Surrogate-model predictions

Compound & Theory & Remark & W$_{sep}$ [J/m^2] \\
\hline
cubic Ir$_{2}$P(100) on rhombohedral CaSnO$_{3}$(0001) & ML-r2SCAN+rVV10 & this method failed a lab check: work of separation & 1.2 \\
tetragonal Hf$_{2}$Si(101) on tetragonal Co$_{2}$B(211) & ML-r2SCAN+rVV10 & - & 4.19 \\
Im-3m Mo(111) on Immm CsS(010) & ML-r2SCAN+rVV10 & this method failed a lab check: work of separation & 1.41 \\
F-43m InP(111)B on P63mc CdS(0001)A & ML-r2SCAN+rVV10 & - & 2.02 \\
Co(0001) on Ni2Si(101) (Co2Si structure) & ML-r2SCAN+rVV10 & this method has passed no lab check, and failed one on pairs that react & 4.16 \\
orthorhombic Ta$_{3}$S$_{2}$(010) on cubic Al(111) & ML-r2SCAN+rVV10 & - & 0.52 \\
cubic Nb$_{3}$Sn(100) on tetragonal Nb$_{3}$Si$_{2}$(100) & ML-r2SCAN+rVV10 & - & 3.96 \\
tetragonal AgGaS$_{2}$(101) on hexagonal InGaO$_{3}$(11$\bar{2}$0) & ML-r2SCAN+rVV10 & - & 1.01 \\